# ML estimates for real and hypothetical materials

formula  space group  system  method  remark  result
CaZn2WN4  Pbca  C on N's site  an ML model of the study of a defect (r²SCAN, against HSE06's band edges)  further charges may be stable  defect formation energy for a midgap Fermi level, minimized over the allowed atomic chemical potentials 2.24 eV
Li$_4$Ta$_3$NbO$_{12}$  R3, no. 146  $\mathrm{F_{O}}$  an ML model of the study of a defect (r²SCAN, against HSE06's band edges)  further charges may be stable  defect formation energy for a midgap Fermi level, minimized over the allowed atomic chemical potentials -0.80 eV
Ge4TeSe3  Pmn21  F on Se's site  an ML model of the study of a defect (r²SCAN+rVV10, against HSE06's band edges)  further charges may be stable  defect formation energy for a midgap Fermi level, minimized over the allowed atomic chemical potentials 1.24 eV
K$_2$PbSnBr$_2$Cl$_4$  P2$_1$/m, no. 11  $\mathrm{S_{Cl}}$  an ML model of the study of a defect (r²SCAN+rVV10, against HSE06's band edges, with one trapped carrier's self-interaction removed)  further charges may be stable  defect formation energy for a midgap Fermi level, minimized over the allowed atomic chemical potentials 0.17 eV
ZnBeSe$_2$  Pna2$_1$, no. 33  $\mathrm{As_{Se}}$  an ML model of the study of a defect (r²SCAN+rVV10, against HSE06's band edges, with one trapped carrier's self-interaction removed)  further charges may be stable  defect formation energy for a midgap Fermi level, minimized over the allowed atomic chemical potentials 0.21 eV
BaAg$_2$GeS$_4$  P3$_1$21, no. 152  $\mathrm{Ge_{Ag}}$, in the growth environment that most promotes this defect  ML-r²SCAN with HSE06 band edges  further charges may be stable  formation energy with the Fermi level at midgap 1.24 eV
Zn$_3$BeSe$_4$  P$\bar{4}$3m, no. 215  $\mathrm{Au_{Zn}}$, in the growth environment that most promotes this defect  ML-r²SCAN with HSE06 band edges  further charges may be stable  formation energy with the Fermi level at midgap 0.59 eV
Cs$_3$PS$_4$  Pmn2$_1$, no. 31  $\mathrm{Cs_{i}}$, in the growth environment that most promotes this defect  ML-r²SCAN with HSE06 band edges  further charges may be stable  formation energy with the Fermi level at midgap 1.36 eV
sodium lithium thallium nitride NaLi2TlN2  Cmce  point defect V_Tl, at the chemical potential limit most favorable to the defect  ML-r²SCAN with HSE06 band edges  further charges may be stable  formation energy with the Fermi level at midgap 2.36 eV
Ga$_4$GeO$_8$  C2/m, no. 12  $\mathrm{Ni_{Ga}}$, in the growth environment that most promotes this defect  ML-r²SCAN with HSE06 band edges  further charges may be stable  formation energy with the Fermi level at midgap 0.95 eV
Mg$_2$ZnSeS$_2$  Cmc2$_1$, no. 36  $\mathrm{Se_{S}}$, in the growth environment that most promotes this defect  ML-r²SCAN with HSE06 band edges  further charges may be stable  formation energy with the Fermi level at midgap -0.01 eV
SrGeS$_3$  C2/c, no. 15  $\mathrm{S_{i}}$, in the growth environment that most promotes this defect  ML-r²SCAN with HSE06 band edges  further charges may be stable  formation energy with the Fermi level at midgap 0.89 eV